Machine-learning estimates, not calculations

With ML-estimated r2SCAN+rVV10, we obtain for a film of Pm3̄m Ca₃SnO (110) on I4̄2d MgGeP₂ (110) a work of separation of 1.28 J m-2.
Calculations on a film of R3̄m Sr₃V₂O₈ (011̄2) on F4̄3m InSb (110) with ML-estimated r2SCAN+rVV10 yield a work of separation of 0.39 J m-2.
With ML-estimated r2SCAN+rVV10, we obtain for Ca(001) on KMgF3(110) (cubic perovskite structure) (remark: this method failed a lab check: a work of adhesion's change between two substrates) a work of separation of 0.62 J m-2.
With ML-estimated r2SCAN+rVV10, we obtain for a film of R3̄m CuInO₂ (011̄2) on Fm3̄m K₂PdCl₆ (111) a work of separation of 0.79 J m-2.
Calculations on Im-3m Ta(100) on Pnma NiGe(101) with ML-estimated r2SCAN+rVV10 yield a work of separation of 4.4 J m-2.
With ML-estimated r2SCAN+rVV10, we obtain for a film of R3̄m NaScO₂ (101̄1) on P4mm PbTiO₃ (100) a work of separation of 1.32 J m-2.
Calculations on a film of Pnma PdSi (111) on P3̄m1 La₂O₃ (0001) with ML-estimated r2SCAN+rVV10 (remark: this method failed a lab check: work of separation) yield a work of separation of 1.2 J m-2.
Calculations on C2/m CuAl(001) on Pm-3m ScRh3(100) with ML-estimated r2SCAN+rVV10 yield a work of separation of 5.52 J m-2.
Calculations on a film of P6₃cm YInO₃ (101̄0) on P4/nmm ThOS (001) with ML-estimated r2SCAN+rVV10 yield a work of separation of 0.78 J m-2.
With ML-estimated r2SCAN+rVV10, we obtain for Mo(110) on MgSiN2(100) (β-NaFeO2 structure) (remark: this method failed its lab check) a work of separation of 2.54 J m-2.
Calculations on I-42m V3S(100) on Cmcm YGe(010) with ML-estimated r2SCAN+rVV10 yield a work of separation of 2.66 J m-2.
Calculations on a film of P6/mmm YGa₂ (112̄0) on P6₃/mmc Sr (0001) with ML-estimated r2SCAN+rVV10 yield a work of separation of 1.98 J m-2.
With ML-estimated r2SCAN+rVV10, we obtain for a film of Fm3̄m Au (111) on R3̄m RbLaSe₂ (101̄4) (remark: this method failed a lab check: work of separation) a work of separation of 0.8 J m-2.
Calculations on a film of R3̄m PtCoO₂ (011̄2) on Pm3̄m TiRu (100) with ML-estimated r2SCAN+rVV10 yield a work of separation of 4.47 J m-2.
With ML-estimated r2SCAN+rVV10, we obtain for Pm-3m YPd3(100) on I-43d Y2C3(100) a work of separation of 2.83 J m-2.
Calculations on a film of P4/nmm ZrSiSe (001) on P6₃mc Ru₇B₃ (101̄0) with ML-estimated r2SCAN+rVV10 yield a work of separation of 1.66 J m-2.